Estimated by a model fitted to DFT

{"compound": "diamond-cubic germanium", "system": "Au_Ge-S_Ge", "method": "surrogate HSE", "E_bind (Au_Ge′ + S_Ge•• -> (Au_Ge-S_Ge)•, positive if bound) [eV]": 1.49}